According to ML-r2SCAN, the tetragonal Eu4As2O (101) surface (I4/mmm) has a surface energy per unit area of 0.7 J m-2.
According to ML-r2SCAN, trigonal Nb4PdAu3N2 (P-3m1) has an estimated energy gap of 0.0 eV.
At the ML-r2SCAN level, tetragonal MgCdTe2 (P-4m2) (remark: without LO-TO splitting) shows a highest optical phonon frequency at Γ of 257 cm^-1.
According to ML-HSE06, a substitutional sulfur impurity at the carbon site in triclinic C8H24AsGaSi2 (P-1) (remark: further charges may be stable) has an acceptor level (−1/0) above E_v of 4.6 eV.
According to ML-r2SCAN+rVV10 with HSE06 band edges, a substitutional chromium impurity at the tin site in triclinic Sn(FO3)4 (P-1) (remark: further charges may be stable) has an acceptor level (−1/0) above E_v of 2.5 eV.
According to ML-r2SCAN+rVV10, Na8MgTi4Cd3Se16 (P21) has a m_e* of 6 m_e.
According to ML-r2SCAN+U and HSE06, ordered inverse spinel Mg2MnO4 has an electronic part of the relative permittivity (ε_el) of 4.0.
According to ML-r2SCAN, the Cd2SeTe(110)/ScAs interface has an interfacial energy of 0.2 J m-2.
According to ML-r2SCAN, tetragonal SnP2 (I4/mmm) has a mean linear CTE at 300 K of 16 ppm/K.
According to ML-r2SCAN, trigonal SbAl15Ge16O48 (P312) has a compression modulus of 143 GPa.
According to ML-r2SCAN, crystalline MoTaN2 in contact with amorphous ZrO2, interfacial oxygen 7 nm⁻² (remark: a learned potential made the glass; this method failed a lab check) has a gate electrode EWF of 5.0 eV.
At the ML-HSE06 level, Cr on Ti's site in Y2TiO5 (Pnma) (remark: further charges may be stable) shows an acceptor level (−1/0) above E_v of 2.7 eV.